Surrogate-model predictions

| crystal | space group | case | method | remark | result |
|---|---|---|---|---|---|
| HfO2 | P21/c | interstitial Ni in charge state +3, monoclinic | ML-r2SCAN | - | activation energy for migration 3.58 eV |
| InGaZnO4 | P2/m | Si at a site normally held by In directly beside an extra O atom between lattice sites, an ordered alloy | surrogate HSE06 | - | binding energy for all-neutral constituents 0.72 eV |
| wurtzite AlN | - | phosphorus replacing an aluminum atom next to a vacancy on the nitrogen site | estimated HSE06 | shallow levels aren't counted | location of ε(-1/-2) above the valence band edge 4.77 eV |
| 4H-SiC | - | Ge on C's site next to Si on C's site | ML-HSE06 | - | pair binding energy at total charge +1 0.39 eV |
| silicon | - | nearest-neighbor pair of a vacant silicon site and aluminum substituting for silicon | ML-HSE06 | shallow levels aren't counted | E(+1/0) − E_VBM 0.21 eV |
| LaAlO3 | R-3c | mobile interstitial S with charge +2, rhombohedral | ML-r2SCAN | - | diffusion barrier 1.45 eV |
| wurtzite ZnO | - | N on the O sublattice and Mg at a site normally held by Zn on neighbouring sites | ML-estimated HSE06 | shallow levels aren't counted | transition level below conduction band (+3/0) 2.08 eV |
| c-BAs | - | nearest-neighbour pair of one N atom in an interstitial position and Y substituting for B | ML-HSE06 | - | binding energy (positive if they attract) (Fermi level at mid-gap) 0.35 eV |
| α-quartz SiO2 | P3221 | empty O lattice site adjacent to substitutional Sc on the Si site | ML-predicted HSE06 | - | complex binding energy with E_F at the valence band's top 2.19 eV |
| WSe2 | P63/mmc | B_i^+1, bulk 2H | ML-r2SCAN | - | long-range migration barrier 1.13 eV |
| cubic diamond (C) | - | Ti_C-C_i complex | ML-estimated HSE06 | - | defect-pair binding energy for Ti_C(+1) + C_i(+1) → Ti_C–C_i(+2) 3.4 eV |
| HfZrO4 | Pc | Be_Zr-P_O complex, an ordered alloy | estimated HSE06 | shallow levels aren't counted | thermodynamic +3/+1 level above the valence band 2.74 eV |
| α-Al2O3 | - | complex of a Ca_Al substitution and a Na_Al substitution | ML-predicted HSE06 | shallow levels aren't counted | position of the -1/-2 level above the VBM 1.92 eV |
| germanium | - | Hf_Ge-S_Ge pair | ML-predicted HSE06 | - | charge-conserving binding energy for Hf_Ge(0) + S_Ge(+2) → Hf_Ge–S_Ge(+2) 0.65 eV |
| SiGe, ordered as zinc blende (the real alloy is random) | - | 1NN complex of interstitial Si with H at an interstitial site | surrogate HSE06 | - | defect-pair binding energy for H_i(-1) + Si_i(+1) → H_i–Si_i(0) 1.67 eV |
| zinc-blende GaP | - | yttrium atom occupying a gallium site beside substitutional nitrogen on the phosphorus sublattice | estimated HSE06 | - | binding energy at E_F = the conduction band's bottom 0.61 eV |
| fluorite CaF2 | - | Ga_Ca-O_F complex | ML-HSE06 | - | binding energy for Ga_Ca(+1) + O_F(0) → Ga_Ca–O_F(+1) 0.58 eV |
| MgO | Fm-3m | Ge migration by the vacancy mechanism, rock-salt, on Mg's site, paired with a vacancy of Mg, charge -2 | ML-r2SCAN | - | migration energy 2.24 eV |
| zinc-blende InP | - | Zr-on-In substitution next to W at a site normally held by In | estimated HSE06 | shallow levels aren't counted | ε(+1/0) above the valence band maximum 1.35 eV |
| rutile GeO2 | - | nearest-neighbor pair of a vacancy on the germanium site and a germanium vacancy | ML-estimated HSE06 | shallow levels aren't counted | transition level above valence band (0/-1) 1.68 eV |
| wurtzite GaN | - | nearest-neighbour pair of interstitial Fe and one Li atom in an interstitial position | ML-predicted HSE06 | - | binding energy (positive if they attract) (Fe_i(+1) + Li_i(+1) → Fe_i–Li_i(+2)) -0.29 eV |
| zircon-type HfSiO4 | - | complex of a Ge_Si substitution and a W_Hf substitution | surrogate HSE06 | shallow levels aren't counted | -1/-2 thermodynamic level (from VBM) 5.7 eV |
| La2O3 | - | Nb_La bound to a nearest-neighbour La vacancy carrying total charge -1, hexagonal | surrogate HSE06 | - | migration barrier 2.02 eV |
| bixbyite In2O3 | Ia-3 | Ca substituting for In in the first coordination shell of the As_O substitutional defect | estimated HSE06 | shallow levels aren't counted | transition level above valence band (0/-1) 2.52 eV |
| ZrSiO4 | - | substitutional As on the O sublattice diffusing with a O vacancy in charge state +1, zircon-type | ML-r2SCAN | - | migration barrier 2.65 eV |
| bulk hexagonal BN | - | As occupying one B site paired with the B interstitial at nearest-neighbour distance | estimated HSE06 | shallow levels aren't counted | +1/0 level relative to the VBM 2.75 eV |
| monoclinic ZrO2 | P21/c | complex of Si substituting for Zr and Cd at a site normally held by Zr at nearest-neighbour separation | surrogate HSE06 | shallow levels aren't counted | transition level for +2/+1 relative to the VBM 0.18 eV |
| rutile SnO2 | - | nearest-neighbor pair of lithium replacing a tin atom and iodine substituting for oxygen | ML-predicted HSE06 | shallow levels aren't counted | +3/+1 level, VBM-referenced 0.78 eV |
| molybdenite (MoS2) | P63/mmc | N on the S site paired with a V_Mo vacancy | ML-predicted HSE06 | - | binding energy (positive if they attract) (N_S(-1) + v_Mo(-1) → N_S–v_Mo(-2)) -0.14 eV |
| In0.5Ga0.5As, with In and Ga in alternate (001) planes (the real alloy is mostly random) | - | nearest-neighbour configuration of one P atom in place of a host In atom and a vacant In site | ML-estimated HSE06 | - | binding energy associated with P_In(+2) + v_In(-1) → P_In–v_In(+1) 0.87 eV |
| zinc-blende GaAs | - | Na_Ga substitutional defect next to one Li atom in an interstitial position | estimated HSE06 | - | binding energy (positive if they attract) (Fermi level at mid-gap) 0.83 eV |
| C-type Sc2O3 | - | gallium atom occupying a scandium site beside a Cd_Sc substitution | surrogate HSE06 | shallow levels aren't counted | transition level above valence band (-1/-3) 5.49 eV |